To the reader: each result here is what a machine-learned model estimates the named functional would give, not a calculation or measurement. Some random noise has been added.

In this work, the pair binding energy (neutral pair from neutral constituents, energy released on pairing) for strontium substituting for silicon paired with the vanadium interstitial in zinc blende SiGe (F-43m, an ordered alloy) at the surrogate HSE06 level is 2.28 eV.
Within surrogate HSE06, the E$_{bind}$ (neutral pair from neutral constituents, energy cost of separating the pair) for the Hf-Mn pair (Hf$_\text{Ge}$–Mn$_\text{Si}$) in zinc-blende GeSi (modeled as an ordered alloy) comes to 1.4 eV.
The surrogate HSE06 data give the total neutral-cluster binding energy for a cluster of one Ge and one Be substituted next to a vacancy in diamond cubic Si (Fd-3m, no. 227) as about 2.0 eV.
Evaluating the E$_{bind}$ (isolated defects minus complex) for neutral defects for a complex of Ag on the Si site and Sc on the Ge site in zinc-blende Si$_{0.5}$Ge$_{0.5}$ (an ordered alloy) with surrogate HSE06 gives 1.3 eV.
The surrogate HSE06 value of the binding energy (positive if they attract) (between neutral defects) for a nearest-neighbor As$_\text{Ge}$–Cl$_\text{i}$ pair in diamond-cubic Ge (Fd$\bar{3}$m, No. 227) is 0.5 eV.
The entry for an extra Pd atom between lattice sites bound to the vacancy-dopant cluster SV in germanium records the surrogate HSE06 sequential binding energy (energy with which the preformed neutral cluster holds one further neutral interstitial) as about 2.86 eV.
For the complex formed when Au at an interstitial site joins the InV cluster in diamond-cubic Ge (Fd-3m) (remark: all defects neutral), the incremental interstitial binding energy expected from surrogate HSE06 is 4.0 eV.
Q: What is the surrogate HSE06 binding energy (positive if they attract) (between neutral defects) for a defect pair of Pd in an interstitial position and Na at a substitutional site in Si (silicon)? A: about 2.7 eV.
The surrogate HSE06 value of the sequential binding energy (energy with which the preformed neutral cluster holds one further neutral interstitial) for the complex formed when an extra Na atom between lattice sites joins the Zn3V complex in elemental silicon-I is 2.38 eV.
In the surrogate HSE06 description of a defect pair of a substitutional Ta impurity at the Si site and an interstitial Au atom in zinc-blende Si0.5Ge0.5 (F-43m, compositionally ordered alloy), the binding energy Eb (neutral pair from neutral constituents, positive if bound) is 3.5 eV.
